## Li₂₁Cd₃Hg₁₄Pt in R3̄m
ML-r2SCAN results
ħω_p (max): 5.0 eV

## RhGeZn in Pm
ML-r2SCAN results
ħω_p (max): 5.3 eV

## Li₂ThPt₃ in P6/mmm
ML-r2SCAN results
ħω_p (max): 6.1 eV

## SnMgZn in P6̄2m
ML-r2SCAN results
ħω_p (max): 5.4 eV

## Mo₄TcAs₄ in I4/m
ML-r2SCAN+rVV10 results
ħω_p (max): 3.6 eV

## Cu₂SiGePt₁₀ in P4/mmm
ML-r2SCAN results
ħω_p (max): 4.7 eV

## CaZn₃Cu₈ in R3m
ML-r2SCAN results
ħω_p (max): 6.1 eV

## MnPt₃Mg₄ in P4/mmm
ML-r2SCAN results
ħω_p (max): 5.7 eV

## Mg₂RuPdGa₄ in Amm2
ML-r2SCAN results
ħω_p (max): 5.4 eV

## Sr₂Mg₂Zn₁₀RhN₂ in P4/mmm
ML-r2SCAN results
ħω_p (max): 4.4 eV

## Ca₂TaO₄ in I4/mmm
ML-r2SCAN results
ħω_p (max): 3.9 eV

## Zr₁₀Ti₇Nb₂Co₆Rh₈ in Amm2
ML-r2SCAN results
ħω_p (max): 2.7 eV

## CoMg₄ in C2/c
ML-r2SCAN results
ħω_p (max): 3.8 eV

## SrMg3Cu2 in Pmc21
ML-r2SCAN results
ħω_p (max): 5.4 eV

## Hf₂CoSi₂ in C2/m
ML-r2SCAN results
ħω_p (max): 2.2 eV

## La₆BiP₂Te₃ in C2/m
ML-r2SCAN+rVV10 results
ħω_p (max): 2.8 eV

## LaPdCuZn in R3m
ML-r2SCAN results
ħω_p (max): 5.4 eV

## Ca₂IrSn₂ in C2/m
ML-r2SCAN results
ħω_p (max): 4.2 eV

## Ca6CoAs4Pb5 in C2
ML-r2SCAN results
ħω_p (max): 2.0 eV

## YPd2Ge2 in I4/mmm
ML-r2SCAN results
ħω_p (max): 6.5 eV

## Au₈Al₂Bi in C2/m
ML-r2SCAN results
ħω_p (max): 5.8 eV

## RbPtNpS₃ in Cmcm
ML-r2SCAN+rVV10 results
ħω_p (max): 2.7 eV

## Sr2MgPt4As3 in P-4m2
ML-r2SCAN results
ħω_p (max): 4.2 eV

## ScZn₂In₆Pd₁₄Au₅ in R3m
ML-r2SCAN results
ħω_p (max): 5.7 eV